Task: estimate the ML-r²SCAN result for cubic Zr6PdBa (Pm-3).
Answer: plasma energy 2.99 eV

Q: What does ML-r2SCAN with HSE06 band edges give for the ScAl3–Si (111) interface, with Be segregation (remark: this method failed a lab check)?
A: The n-type SBH is 0.42 eV.

Task: estimate the ML-r2SCAN+rVV10 result for tetragonal Cs2HfBrCl5 (I4mm).
Answer: shear elastic modulus 9.6 GPa

Task: estimate the ML-r2SCAN+rVV10 result for the tetragonal ordered Mg0.2Zn0.8N (211) surface (I-4).
Answer: surface energy 1.19 J/m2

Q: What does ML-r2SCAN+U give for monoclinic LuCo(AlO3)2 (C2/c)?
A: The E_form is -2.95 eV per atom.

Q: What does ML-HSE06 give for orthorhombic CaYLaO4 (Pnma)?
A: The electronic contribution to the dielectric constant is 3.74.

Q: What does ML-r²SCAN give for orthorhombic Mg3Sc3Al3Se4O8 (Imma) (remark: without LO-TO splitting)?
A: The highest-frequency Γ mode without LO–TO splitting is 795 cm-1.

Task: estimate the ML-r²SCAN result for cubic Hf7W (Fm-3m).
Answer: E_form 0.13 eV per atom